Machine-learning estimates, not calculations

Formula; Symmetry; Case; Method; Remark; Result
cuprous oxide; Pn-3m, No. 224; N–Sr defect pair (N_O–Sr_Cu); surrogate hybrid DFT (HSE06); shallow levels aren't counted; transition level above valence band (+1/0) 0.18 eV
disilicon dinitride oxide; Cmc21, No. 36; Ge–O defect pair (Ge_Si–O_N); ML-predicted hybrid DFT (HSE06); shallow levels aren't counted; transition level above valence band (-1/-3) 6.51 eV
zirconium silicate; I41/amd, No. 141; Ba–Cl defect pair (Ba_Si–Cl_O); ML-hybrid DFT (HSE06); shallow levels aren't counted; transition level above valence band (0/-1) 2.31 eV
3C-silicon carbide; F-43m, No. 216; In–Re defect pair (In_Si–Re_C); ML-estimated hybrid DFT (HSE06); shallow levels aren't counted; transition level above valence band (+2/+1) 1.47 eV
m-hafnium oxide; -; Ti–Cu defect pair (Ti_Hf–Cu_i); surrogate hybrid DFT (HSE06); shallow levels aren't counted; transition level above valence band (-2/-3) 5.66 eV
HZO; Pc, No. 7; Fe–Si defect pair (Fe_Zr–Si_Zr), ordered alloy; surrogate hybrid DFT (HSE06); shallow levels aren't counted; transition level above valence band (-2/-3) 5.26 eV
aluminum arsenide; -; Mo–Ta defect pair (Mo_Al–Ta_Al); ML-predicted hybrid DFT (HSE06); shallow levels aren't counted; transition level above valence band (0/-1) 1.82 eV
monoclinic zirconia; P21/c, No. 14; Mg–Cl defect pair (Mg_Zr–Cl_i); ML-hybrid DFT (HSE06); shallow levels aren't counted; transition level above valence band (-1/-2) 2.93 eV
alpha-quartz germanium dioxide; P3121, No. 152; Al–Na defect pair (Al_Ge–Na_i); ML-hybrid DFT (HSE06); shallow levels aren't counted; transition level above valence band (+1/0) 0.79 eV
gallium arsenide; -; Al–H defect pair (Al_Ga–H_i); surrogate hybrid DFT (HSE06); shallow levels aren't counted; transition level above valence band (+1/-1) 0.83 eV
β-Ga2O3; C2/m; B on Ga's site next to interstitial O; ML-estimated hybrid DFT (HSE06); shallow levels aren't counted; transition level above valence band (+2/+1) 0.6 eV
gallium nitride; -; F–N defect pair (F_N–N_i); ML-hybrid DFT (HSE06); shallow levels aren't counted; transition level above valence band (+1/-1) 3.08 eV
aluminum nitride; -; Mn–H defect pair (Mn_Al–H_i); surrogate hybrid DFT (HSE06); shallow levels aren't counted; transition level above valence band (+1/0) 1.53 eV
HfSiO4; I41/amd; Al on Hf's site next to interstitial Ni; estimated hybrid DFT (HSE06); shallow levels aren't counted; transition level above valence band (0/-1) 4.28 eV
2H-tungsten diselenide; P63/mmc, No. 194; C–N defect pair (C_Se–N_Se); ML-estimated hybrid DFT (HSE06); shallow levels aren't counted; transition level above valence band (0/-1) 0.46 eV
alpha-alumina; -; Si–Cl defect pair (Si_Al–Cl_i); estimated hybrid DFT (HSE06); shallow levels aren't counted; transition level above valence band (+1/0) 4.04 eV
A-type lanthanum oxide; -; Ga–In defect pair (Ga_O–In_La); ML-predicted hybrid DFT (HSE06); shallow levels aren't counted; transition level above valence band (-1/-2) 4.18 eV
cubic yttrium oxide; Ia-3, No. 206; B–Sc defect pair (B_Y–Sc_Y); ML-estimated hybrid DFT (HSE06); shallow levels aren't counted; transition level above valence band (+2/+1) 0.67 eV
diamond-cubic Ge; Fd-3m; Al on Ge's site next to In on Ge's site; ML-estimated hybrid DFT (HSE06); shallow levels aren't counted; transition level above valence band (0/-1) 0.15 eV
diamond (carbon); -; Cr–K defect pair (Cr_i–K_i); ML-estimated hybrid DFT (HSE06); shallow levels aren't counted; transition level above valence band (+2/+1) 2.6 eV
zinc-blende SiGe; -; Be–vacancy defect pair (Be_Si–V_Si), ordered alloy; estimated hybrid DFT (HSE06); shallow levels aren't counted; transition level above valence band (-2/-3) 0.88 eV
c-indium oxide; -; Ca–Li defect pair (Ca_In–Li_In); ML-predicted hybrid DFT (HSE06); shallow levels aren't counted; transition level above valence band (-1/-2) 1.67 eV
bixbyite scandium oxide; -; C–N defect pair (C_Sc–N_O); ML-hybrid DFT (HSE06); shallow levels aren't counted; transition level above valence band (+4/+3) 1.81 eV
zinc oxide; -; Ti–H defect pair (Ti_Zn–H_i); ML-predicted hybrid DFT (HSE06); shallow levels aren't counted; transition level above valence band (+3/+2) 1.92 eV
quartz (silica); P3221, No. 154; Cu–F defect pair (Cu_i–F_i); ML-hybrid DFT (HSE06); shallow levels aren't counted; transition level above valence band (0/-2) 6.74 eV
2H-MoS2; P63/mmc; Re on Mo's site next to Ti on Mo's site; estimated hybrid DFT (HSE06); shallow levels aren't counted; transition level above valence band (0/-1) 0.21 eV
silicon; -; Cu–Li defect pair (Cu_i–Li_i); ML-predicted hybrid DFT (HSE06); shallow levels aren't counted; transition level above valence band (+1/0) 0.93 eV